- InAs(100)/Be₅Au interface: ML-r2SCAN with HSE06 band edges (remark: this method failed a lab check) Φ_Bn -0.5 eV
- SrHf3N4 (Amm2): ML-DFT (r2SCAN) K_0 204 GPa
- monolayer GeS on HfTe2: ML-r2SCAN+rVV10 with HSE06 band edges (remark: this method failed a lab check) Φ_Bn 1.7 eV
- Al2S3 (R-3c), Al migration by the interstitial mechanism, charge: 3, path: the easiest: ML-HSE06 on a learned potential's paths migration barrier 1.6 eV
- AlBe₂LiTe₄ (I4̄2m, #121): ML-r2SCAN+rVV10 modulus of rigidity (G) 24 GPa
- Y2FeMo2 (C2/c), (100) surface: ML-DFT (r2SCAN) E_surf 1.5 J m⁻²
- CaNa₈Ge₃O₉ (P6₃cm, #185), for T = 300 K: ML-DFT (r2SCAN) lattice contribution to thermal conductivity in the isotopically pure limit 2.2 W/m-K
- Rh(111) (Fm3̄m) contact on Ba₂PCl(101̄4) (R3̄m): ML-r2SCAN+rVV10 with HSE06 band edges (remark: this method failed a lab check) Φ_Bn 0.5 eV